Surrogate-model predictions for materials that may not exist (not first-principles results)

With ML-r2SCAN+rVV10 with HSE06 band edges, we obtain for the ZrSiTe/ML BiOCl contact (remark: this method failed a lab check) an n-type Schottky barrier of 0.2 eV.
Calculations on the Sn (101)/ML Bi2Te3 contact with ML-r2SCAN+rVV10 with HSE06 band edges (remark: this method failed a lab check) yield an n-type Schottky barrier of -0.7 eV.
With ML-r2SCAN+rVV10 with HSE06 band edges, we obtain for the Sb (0001)/ML h-BN contact (remark: this method failed a lab check) an n-type Schottky barrier of 3.1 eV.
Calculations on the Re (0001)/ML ZrNCl contact with ML-r2SCAN+rVV10 with HSE06 band edges (remark: this method failed a lab check) yield an n-type Schottky barrier of 0.1 eV.
Calculations on the Ta2Se/ML MoSSe (Se side down) contact with ML-r2SCAN+rVV10 with HSE06 band edges (remark: this method failed a lab check) yield an n-type Schottky barrier of 0.4 eV.
Calculations on monolayer MoSe2 on Pd(110) with ML-r2SCAN+rVV10 with HSE06 band edges (remark: this method failed a lab check) yield an n-type Schottky barrier of 1.0 eV.
Calculations on the Td-WTe2/ML PdSe2 contact with ML-r2SCAN+rVV10 with HSE06 band edges (remark: this method failed a lab check) yield an n-type Schottky barrier of 1.1 eV.
With ML-r2SCAN+rVV10 with HSE06 band edges, we obtain for the PdBi2/ML MoTe2 contact (remark: this method failed a lab check) an n-type Schottky barrier of 0.4 eV.
With ML-r2SCAN+rVV10 with HSE06 band edges, we obtain for the Ir (100)/ML antimonene contact (remark: this method failed a lab check) an n-type Schottky barrier of 1.0 eV.
Calculations on the HfSiS/ML PbI2 contact with ML-r2SCAN+rVV10 with HSE06 band edges (remark: this method failed a lab check) yield an n-type Schottky barrier of 0.5 eV.
With ML-r2SCAN+rVV10 with HSE06 band edges, we obtain for the Rh (111)/ML Sb2Te3 contact (remark: this method failed a lab check) an n-type Schottky barrier of -0.2 eV.
With ML-r2SCAN+rVV10 with HSE06 band edges, we obtain for the Co (10-10)/ML GaTe contact (remark: this method failed a lab check) an n-type Schottky barrier of 0.6 eV.
Calculations on the NbS2/ML h-BN contact with ML-r2SCAN+rVV10 with HSE06 band edges (remark: this method failed a lab check) yield an n-type Schottky barrier of 3.9 eV.
Calculations on monolayer α-In2Se3 (tetrahedral In down) on Mo(100) with ML-r2SCAN+rVV10 with HSE06 band edges (remark: this method failed a lab check) yield an n-type Schottky barrier of 0.4 eV.
With ML-r2SCAN+rVV10 with HSE06 band edges, we obtain for the Pd (110)/ML arsenene contact (remark: this method failed a lab check) an n-type Schottky barrier of 1.0 eV.
With ML-r2SCAN+rVV10 with HSE06 band edges, we obtain for monolayer SnSe2 on Bi(01-12) (remark: this method failed a lab check) an n-type Schottky barrier of 0.1 eV.
Calculations on monolayer ZrNCl on Ir(111) with ML-r2SCAN+rVV10 with HSE06 band edges (remark: this method failed a lab check) yield an n-type Schottky barrier of 0.5 eV.
Calculations on the Cd (0001)/ML ZrSe2 contact with ML-r2SCAN+rVV10 with HSE06 band edges (remark: this method failed a lab check) yield an n-type Schottky barrier of 0.2 eV.
Calculations on the IrTe2/ML Sb2Te3 contact with ML-r2SCAN+rVV10 with HSE06 band edges (remark: this method failed a lab check) yield an n-type Schottky barrier of 0.2 eV.
Calculations on monolayer GaSe on CuZn(110) with ML-r2SCAN+rVV10 with HSE06 band edges (remark: this method failed a lab check) yield an n-type Schottky barrier of 1.0 eV.
With ML-r2SCAN+rVV10 with HSE06 band edges, we obtain for the Cu (100)/ML PdSe2 contact (remark: this method failed a lab check) an n-type Schottky barrier of 0.9 eV.
With ML-r2SCAN+rVV10 with HSE06 band edges, we obtain for the ZrC (100)/ML GeSe contact (remark: this method failed a lab check) an n-type Schottky barrier of 1.1 eV.
With ML-r2SCAN+rVV10 with HSE06 band edges, we obtain for the Cu3Au (111)/ML MoSSe (S side down) contact (remark: this method failed a lab check) an n-type Schottky barrier of 0.4 eV.
With ML-r2SCAN+rVV10 with HSE06 band edges, we obtain for the VN (100)/ML ZrNCl contact (remark: this method failed a lab check) an n-type Schottky barrier of 0.1 eV.
With ML-r2SCAN+rVV10 with HSE06 band edges, we obtain for the Os (10-10)/ML GeSe contact (remark: this method failed a lab check) an n-type Schottky barrier of 0.8 eV.
Calculations on monolayer arsenene on Td-WTe2 with ML-r2SCAN+rVV10 with HSE06 band edges (remark: this method failed a lab check) yield an n-type Schottky barrier of 1.2 eV.
Calculations on the Au (100)/ML PtTe2 contact with ML-r2SCAN+rVV10 with HSE06 band edges (remark: this method failed a lab check) yield an n-type Schottky barrier of 0.8 eV.
Calculations on monolayer GaS on AuIn2(111) with ML-r2SCAN+rVV10 with HSE06 band edges (remark: this method failed a lab check) yield an n-type Schottky barrier of 0.6 eV.
Calculations on the IrO2 (110)/ML α-In2Se3 (tetrahedral In down) contact with ML-r2SCAN+rVV10 with HSE06 band edges (remark: this method failed a lab check) yield an n-type Schottky barrier of 0.7 eV.
With ML-r2SCAN+rVV10 with HSE06 band edges, we obtain for the ZrSiSe/ML HfS2 contact (remark: this method failed a lab check) an n-type Schottky barrier of 0.3 eV.
Calculations on monolayer TiS3 on Cu(110) with ML-r2SCAN+rVV10 with HSE06 band edges (remark: this method failed a lab check) yield an n-type Schottky barrier of 0.2 eV.
Calculations on the Nb (110)/ML MoSe2 contact with ML-r2SCAN+rVV10 with HSE06 band edges (remark: this method failed a lab check) yield an n-type Schottky barrier of 0.8 eV.